Estimated by a model fitted to DFT

Within surrogate r2SCAN+rVV10, I4/mcm Nb5Ge3(110) on P-3m1 Ti2O(0001) is found to have a work of separation of 4.53 J/m^2.